Learned estimates of DFT results for real and hypothetical materials (not calculations)

Calculations on BL CrSnTe3 with ML-r2SCAN+rVV10 (remark: this method failed a lab check) yield a work of separation of 0.327 J/m².
Calculations on BL InMoSe3 with ML-r2SCAN+rVV10 (remark: this method failed a lab check) yield a work of separation of 0.302 J/m².
Calculations on BL ZrTeO4 with ML-r2SCAN+rVV10 (remark: this method failed a lab check) yield a work of separation of 0.446 J/m².
With ML-r2SCAN+rVV10, we obtain for BL Pd2SbTe2 (remark: this method failed a lab check) a work of separation of 0.591 J/m².
With ML-r2SCAN+rVV10, we obtain for BL CrSBr (remark: this method failed a lab check) a work of separation of 0.239 J/m².
Calculations on BL TiSe2 with ML-r2SCAN+rVV10 (remark: this method failed a lab check) yield a work of separation of 0.329 J/m².
Calculations on BL AuAgF4 with ML-r2SCAN+rVV10 (remark: this method failed a lab check) yield a work of separation of 0.351 J/m².
With ML-r2SCAN+rVV10, we obtain for BL ScRuTe4 (remark: this method failed a lab check) a work of separation of 0.432 J/m².
Calculations on BL PdTeSe with ML-r2SCAN+rVV10 (remark: this method failed a lab check) yield a work of separation of 0.597 J/m².
Calculations on BL WLi2S4 with ML-r2SCAN+rVV10 (remark: this method failed a lab check) yield a work of separation of 0.183 J/m².
With ML-r2SCAN+rVV10, we obtain for bilayer VTe2 (remark: this method failed a lab check) a work of separation of 0.361 J/m².
Calculations on bilayer TiO2 with ML-r2SCAN+rVV10 (remark: this method failed a lab check) yield a work of separation of 0.380 J/m².